A fitted model's guesses for real and hypothetical materials (not first-principles results):

FAl2 in P4/mmm was studied in ML-r2SCAN+rVV10, where its shear modulus μ equals 35 GPa.

Within ML-r²SCAN, Na1 O6 P1 Pb1 Zr1 in No. 160 is found to have a shear modulus μ of 51 GPa.

RaPu2O2 in I4/mmm was studied in ML-r2SCAN+rVV10, where its shear modulus μ equals 30 GPa.

Within ML-r2SCAN+U+rVV10, C5H8N4OS in No. 14 is found to have a shear modulus μ of 6 GPa.

Ba4SrTi5O15 in P1 was studied in ML-r²SCAN, where its shear modulus μ equals 73 GPa.

PtCd3 in P63/mmc was studied in ML-r²SCAN, where its shear modulus μ equals 28 GPa.

Within ML-r²SCAN, Ag1 Hf1 Sc4 in No. 123 is found to have a shear modulus μ of 35 GPa.

Within ML-r²SCAN, Hf2 N1 in No. 164 is found to have a shear modulus μ of 98 GPa.

Within ML-r2SCAN+rVV10, BaRh5P3 in P4/nmm is found to have a shear modulus μ of 58 GPa.

Within ML-r2SCAN+D4, Ge2 S12 Sc5 Se1 Tb10 in No. 156 is found to have a shear modulus μ of 57 GPa.

Within ML-r²SCAN, Bi3 Sr4 in No. 220 is found to have a shear modulus μ of 16 GPa.

Hf2 Na2 O9 Ti2 in No. 165 was studied in ML-r2SCAN+rVV10, where its shear modulus μ equals 50 GPa.